Estimated by a model fitted to DFT

compound, functional, remark, work of separation [J/m2]
hexagonal Mo2GaC(0001) covered by cubic PrHg(110), ML-r2SCAN+rVV10, -, 3.2
cubic Co2MnGa(110) covered by orthorhombic LaRh(010), ML-r2SCAN+rVV10, -, 2.6
tetragonal MoSi2(110) covered by cubic HfW2(100), ML-r2SCAN+rVV10, -, 4.5
hexagonal ZrB2(10-11) covered by cubic VH2(110), ML-r2SCAN+rVV10, -, 3.3
tetragonal ZnGa2Se4(100) covered by tetragonal TaAs(001), ML-r2SCAN+rVV10, this method failed a lab check: work of separation, 1.2
I4/mcm Ta2B(001) on Pm-3m HoHg(100), ML-r2SCAN+rVV10, -, 3.5
tetragonal Pt3Ge(101) covered by cubic ThN(111), ML-r2SCAN+rVV10, -, 4.5
Ca(001)/CrB-structured YSi(111), ML-r2SCAN+rVV10, "this method has passed no lab check, and failed one on pairs that react", 1.3
Mg(0001)/rock salt-structured BaO(110), ML-r2SCAN+rVV10, this method failed a lab check: a work of adhesion's change between two substrates, 1.1
tetragonal Si3Ge(110) [diamond structure (100)] covered by hexagonal YSi2(10-10), ML-r2SCAN+rVV10, this method failed a lab check: work of separation, 2.4
Nb(110)/Co2Si-structured Ni2Si(100), ML-r2SCAN+rVV10, "this method has passed no lab check, and failed one on pairs that react", 4.1
hexagonal WSe2(0001) covered by tetragonal FeNi(101), ML-r2SCAN+rVV10, this method failed a lab check: work of separation, 1
orthorhombic IrSi(010) covered by monoclinic CuAl(11-2), ML-r2SCAN+rVV10, -, 3.3
rhombohedral PdCoO2(0001) covered by cubic TmIn3(100), ML-r2SCAN+rVV10, -, 4.3
trigonal CaZn2P2(10-11) covered by orthorhombic Zr3AlN(010), ML-r2SCAN+rVV10, this method failed a lab check: work of separation, 2.3
orthorhombic Ca3Ti2O7(100) covered by cubic MgS(100), ML-r2SCAN+rVV10, -, 1.6
orthorhombic InGaN2(100) [wurtzite (11-20)] covered by tetragonal ZnSnSb2(100), ML-r2SCAN+rVV10, -, 1
cubic InP(110) covered by cubic TmAu(110), ML-r2SCAN+rVV10, this method failed a lab check: work of separation, 1.8
P6/mmm VB2(10-12) on Pm-3m Cu3Au(100), ML-r2SCAN+rVV10, -, 3.9
tetragonal LaOF(101) covered by rhombohedral Al2O3(0001), ML-r2SCAN+rVV10, -, 1.7
orthorhombic SrH2(100) covered by monoclinic Sb2AsS2(20-1), ML-r2SCAN+rVV10, -, 0.5
Fm-3m Al(110) on I4/m CsAgO(110), ML-r2SCAN+rVV10, this method failed a lab check: work of separation, 0.8
cubic Rh2P(100) covered by orthorhombic SrRuO3(010), ML-r2SCAN+rVV10, -, 3.4
cubic ThN(100) covered by rhombohedral PtCoO2(0001), ML-r2SCAN+rVV10, -, 5.2
I-42d CuInSe2(110) on Pm-3m KZnF3(110), ML-r2SCAN+rVV10, -, 0.8
hexagonal Pt2B(0001) covered by tetragonal MnIr(112), ML-r2SCAN+rVV10, -, 3.9
cubic Ra(110) covered by cubic LaSe(100), ML-r2SCAN+rVV10, -, 0.7
AgMg(110) on RuSi(110) (caesium chloride structure), ML-r2SCAN+rVV10, "this method has passed no lab check, and failed one on pairs that react", 2.5
I-42m V3S(110) on P42/mnm IrO2(100), ML-r2SCAN+rVV10, -, 4
tetragonal AgAlS2(110) covered by tetragonal CuAu(110), ML-r2SCAN+rVV10, this method failed a lab check: work of separation, 1.2
tetragonal SnO2(101) covered by hexagonal NbN(10-11), ML-r2SCAN+rVV10, this method failed a lab check: work of separation, 4.1
orthorhombic Sc2Te3(001) covered by cubic Ti2C(110), ML-r2SCAN+rVV10, this method failed a lab check: work of separation, 2.3